Neural-network predictions for possibly hypothetical materials.

[an ML model of a dielectric-dependent hybrid+SOC] La0.5Bi0.5YO3–PbTiO3 heterointerface on CaTiO3(001) (remark: this method failed a lab check): conduction band offset (PbTiO3 relative to La0.5Bi0.5YO3) = -1.47 eV
[ML-HSE06+SOC] In0.1875Al0.375Ga0.4375P–Al0.6875Ga0.3125As0.5P0.5 heterointerface on ZnS0.75Te0.25(110) (remark: this method failed a lab check): conduction band offset (Al0.6875Ga0.3125As0.5P0.5 relative to In0.1875Al0.375Ga0.4375P) = -0.07 eV
[ML-r²SCAN] Ga2NiSc8 in C2/m, #12, (100) surface plane: surface energy σ = 1.32 J m⁻²
[ML-r²SCAN] ErCu2Si2 in I4/mmm, (112) surface: WF = 4.48 eV
[ML-HSE06] Ca3Hf3Ni4Sb8Y2 in R3, #146: predicted energy gap = 0.51 eV
[ML-r²SCAN] Ca4MgIr2ICl in I4/mcm, (321) surface: surface energy σ = 0.53 J m⁻²
[ML-r²SCAN+rVV10 with HSE06 band edges] TiN(001) deposited on Si2N2O(010): Schottky barrier to the conduction band = 3.71 eV
[ML-r²SCAN] Au2Pd3Sc2 in C2/m, #12, (100) surface plane: WF = 4.42 eV
[ML-r²SCAN and r²SCAN+rVV10] Ba2Li4Mg2Sn7Se20 in P-1: ε∞ = 7.13
[ML-PBEsol] Al4BFGe5O17 in P1, #1: formation enthalpy = -2.28 eV atom⁻¹
[ML-r²SCAN+rVV10] Rb3AuC4 in Pmmn: predicted energy gap = 2.03 eV
[ML-r²SCAN] Ru3Sb/a-HfO2 (remark: a learned potential made the glass; this method failed a lab check): WF_eff = 4.50 eV